crystal & method & remark & result \\
\hline
a-Se-As-Si (27 at.% As and 12 at.% Si, balance Se) & ML-r2SCAN+D3 & a learned potential made the glass & predicted E_g excluding tail states 1.93 eV \\
amorphous Si56Sr31Mg13 oxide & ML-r2SCAN & a learned potential made the glass & predicted bandgap with tail states 4.34 eV \\